Machine-learning estimates, not calculations

{"formula": "orthorhombic hafnia", "sg": "Pca21", "case": "indium substitutional on hafnium next to a lutetium substitutional on hafnium", "xc": "ML-estimated hybrid DFT (HSE06)", "remark": "shallow levels aren't counted", "transition level above valence band (+2/+1) [eV]": 0.36}
{"formula": "corundum (aluminum oxide)", "case": "indium substitutional on aluminum next to a tantalum substitutional on aluminum", "xc": "ML-estimated hybrid DFT (HSE06)", "binding energy (positive if they attract) (In_Al(0) + Ta_Al(-2) → In_Al–Ta_Al(-2)) [eV]": 0.97}